orthorhombic AgInGaSn (Pmm2, orthorhombic) / ML-r²SCAN / estimated bandgap 0.00 eV
orthorhombic Sc2ZrZn5 (Amm2, orthorhombic), (011) slab / ML-r²SCAN / specific surface energy 1.50 J/m^2
rhombohedral Li2GdPaO6 (R-3, rhombohedral) / ML-r²SCAN / effective mass of holes 2.32 m₀
triclinic Sr7LiSb14AsPd15 (P1, triclinic), (2-12) slab / ML-r²SCAN / vacuum work function 4.02 eV
Mg2Si5N8 (Pnma), (001) surface / ML-r²SCAN / VBM depth below vacuum 5.25 eV
orthorhombic RbSrB3O6 (C222_1, orthorhombic) / ML-r²SCAN+rVV10 / K0 50.2 GPa
hexagonal Tb2O3, neutral O vacancy (V_O), oxygen-rich environment / ML-r²SCAN+U / defect formation energy 6.74 eV
amorphous Si88Ta12 oxide / ML-r²SCAN (remark: a learned potential made the glass) / estimated bandgap energy with band tails included 4.57 eV